| crystal | space group | system | theory | remark | result |
|---|---|---|---|---|---|
| Br in Rh at 650 K | - | - | ML-DFT-r2SCAN | - | free energy of segregation to grain boundaries -1.4 eV |
| CdRu3O6 | P3m1, #156 | - | ML-DFT-HSE06 | without LO-TO splitting | highest zone-center phonon frequency 697 cm⁻¹ |
| Ra3MgCd2Sb3F3 | Pnna, #52 | - | ML-r2SCAN and r2SCAN+rVV10 | - | static dielectric constant 16 |
| V3Sn on 6H-SiC(000-1) | - | - | ML-r2SCAN with HSE06 band edges | this method failed a lab check | electron barrier 1.2 eV |
| Y3RhGe3 | C2/m, #12 | - | ML-DFT-r2SCAN | - | shear modulus 60 GPa |
| crystalline Sc on amorphous ZrO2 | - | - | ML-DFT-r2SCAN | a learned potential made the glass; this method failed a lab check | effective work function 3.5 eV |
| La3YMg4Au4O12 | R3m, #160 | - | ML-DFT-r2SCAN | - | predicted band gap 2.6 eV |
| GaB31N32(110) surface | P-43m, #215 | - | ML-r2SCAN+rVV10 | - | ionization potential 6.3 eV |
| rhombohedral Ga3PO7 (11-20)/rhombohedral boron (10-11) heterointerface | - | - | ML-r2SCAN+rVV10 with HSE06 band edges | - | valence offset (film less substrate) -4.0 eV |
| Ba4Mn2TaCrO11F(110) surface | I4mm, #107 | - | ML-DFT-r2SCAN | - | surface energy 1.0 J/m² |
| Cs9K13Cd3Se2Br36 | P21/m, #11 | - | ML-r2SCAN+rVV10 | - | predicted band gap 2.1 eV |
| Li2CdGeTe4 | I-42m, #121 | - | ML-HSE06+D3 | - | predicted band gap 1.4 eV |
| Sc2Sn2O5 | P31m | - | ML-r2SCAN+rVV10 | - | mean electron effective mass 0.7 electron masses |
| scandium diboride (10−11)–CuAu (101) interface | - | - | ML-r2SCAN+rVV10 | this method failed a lab check | work of separation 2.8 J/m² |
| hexagonal vanadium diboride (10-11)/hexagonal molybdenum diselenide (0001) interface | - | - | ML-r2SCAN+rVV10 with HSE06 band edges | this method failed a lab check | electron barrier 0.4 eV |
| a-P0.8La0.2O2.3–gallium nitride interface | - | - | ML-r2SCAN with hybrid band edges | a learned potential made the glass; this method failed a lab check | electron barrier 4.6 eV |
| Ga0.0625Al0.9375Sb–InSb0.0625As0.9375 heterointerface, strained to In0.1875Ga0.8125Sb (001) | - | - | ML-HSE06 + spin-orbit coupling | this method failed a lab check | electron barrier from the first layer into the second -1.5 eV |
| ScTi3Rh4 | P4/mmm, #123 | - | ML-DFT-r2SCAN | - | formation energy -0.8 eV per atom |
| LiBa3Pb3 | C2/m, #12 | - | ML-DFT-r2SCAN | without LO-TO splitting | highest zone-center phonon frequency 223 cm⁻¹ |
| Ga0.3125In0.6875As–InP0.5As0.5 heterointerface, strained to In0.32Ga0.68As (110) | - | - | ML-HSE06 + spin-orbit coupling | this method failed a lab check | hole barrier from the first layer into the second 0.2 eV |
| TeS2 (tellurium disulfide) | P212121, #19 | - | ML-HSE06 with spin-orbit coupling where it matters, over all directions | - | mean electron effective mass 0.8 electron masses |
| Ra2YFe3O8(101) surface | P4/mmm, #123 | from the bulk band edges | ML-DFT-HSE06 | - | ionization potential 4.5 eV |
| non-crystalline germanium-selenium-sulfur (33 at.% Ge, 48 at.% Se and 19 at.% S) | - | - | ML-r2SCAN+rVV10 | a learned potential made the glass | Young's modulus 16 GPa |
| ZrMoO4 | Ibca, #73 | - | ML-DFT-r2SCAN | - | formation energy -2.9 eV per atom |
| non-crystalline Al35.3Mg10.6O35.2N18.9 | - | - | ML-r2SCAN with HSE06's shift | a learned potential made the glass; this method failed a lab check | predicted Tauc gap 4.1 eV |
| CuPdTe3 | C2/m, #12 | Pd–Cu exchange defect, charge: 0 | ML-DFT-r2SCAN | - | energy to exchange two nearby atoms 0.7 eV |
| ScNi2Ga contact to H-terminated diamond (111) | - | - | ML-r2SCAN with HSE06 band edges | this method failed a lab check | electron barrier 4.4 eV |
| Ba7Ti8VBi3 | Pmma, #51 | - | ML-DFT-r2SCAN | - | plasma frequency 1.3 eV |
| Ti5Cd4C3 | R-3m | (10-14) surface | ML-DFT-r2SCAN | - | surface energy 1.6 J/m² |
| amorphous cobalt-tantalum-phosphorus (40 at.% Co, 33 at.% Ta and 27 at.% P) | - | - | ML-DFT-r2SCAN | a learned potential made the glass; the modulus is about 15% above a fully relaxed glass's | Young's modulus 195 GPa |
| Al2TeO6 | P21, #4 | - | ML-DFT-r2SCAN | - | hole mass 3.0 m_e |
| AgZnAl | Amm2 | neutral Zn vacancy, Zn-rich | ML-DFT-r2SCAN | - | formation energy 0.2 eV |